Estimated by a model fitted to DFT

Q: What does ML-estimated r²SCAN+rVV10 give for Cccm SrGa₂Te₄ (110) on Pbam Pb₃O₄ (110)?
A: The work of separation is 0.59 J/m².

Q: What does ML-estimated r²SCAN+rVV10 give for NbB (111) (CrB type) covered by Na (110) (remark: this method has passed no lab check, and failed one on pairs that react)?
A: The work of separation is 1.32 J/m².

Task: estimate the ML-estimated r²SCAN+rVV10 result for P63/mmc TiSe(10-10) on P-31m Ta2N(11-2-1).
Answer: work of separation 2.23 J/m²

Q: What does ML-estimated r²SCAN+rVV10 give for Pm-3n V3Sb(111) on Fddd TiGe2(010)?
A: The work of separation is 3.29 J/m².

Task: estimate the ML-estimated r²SCAN+rVV10 result for Cd(0001) on Si-ended Mo5Si3(110) (W5Si3 structure) (remark: this method has passed no lab check, and failed one on pairs that react).
Answer: work of separation 1.36 J/m²

Q: What does ML-estimated r²SCAN+rVV10 give for Pn3̄m SiC₂N₄ (111) on P6₃/mmc WS₂ (0001)?
A: The work of separation is 0.38 J/m².

Task: estimate the ML-estimated r²SCAN+rVV10 result for Fm-3m Pt(100) on Cmcm Sr3Sn2O7(100) (remark: this method failed a lab check: work of separation).
Answer: work of separation 1.25 J/m²

Task: estimate the ML-estimated r²SCAN+rVV10 result for I4/mcm Fe₂B (101) on R3̄m PtCoO₂ (0001).
Answer: work of separation 5.48 J/m²

Task: estimate the ML-estimated r²SCAN+rVV10 result for Pm-3m Fe4N(111) on Pm-3m LaZn(110).
Answer: work of separation 2.94 J/m²

Q: What does ML-estimated r²SCAN+rVV10 give for I4₁/a CaWO₄ (001) on Pnma CaTiO₃ (001)?
A: The work of separation is 0.96 J/m².

Q: What does ML-estimated r²SCAN+rVV10 give for Pm3̄m YAg (111) on Pnma SrCO₃ (100) (remark: this method failed a lab check: work of separation)?
A: The work of separation is 1.45 J/m².

Task: estimate the ML-estimated r²SCAN+rVV10 result for F-43m AlSb(110) on Imma SiB3(010).
Answer: work of separation 1.74 J/m²

Q: What does ML-estimated r²SCAN+rVV10 give for Pm3̄n Mo₃Ga (110) on P6/mmm AlB₂ (101̄1)?
A: The work of separation is 4.3 J/m².

Task: estimate the ML-estimated r²SCAN+rVV10 result for ScB₂ (101̄1) (aluminium diboride type) covered by Pt (001) (remark: this method has passed no lab check, and failed one on pairs that react).
Answer: work of separation 4.6 J/m²

Task: estimate the ML-estimated r²SCAN+rVV10 result for I4₁/amd Mo₂N (001) on P4̄m2 InGaSb₂ (100) [zincblende (110)] (remark: this method failed a lab check: work of separation).
Answer: work of separation 1.6 J/m²

Task: estimate the ML-estimated r²SCAN+rVV10 result for Im3̄m Na (110) on R3̄c LaCuO₃ (011̄2).
Answer: work of separation 2.99 J/m²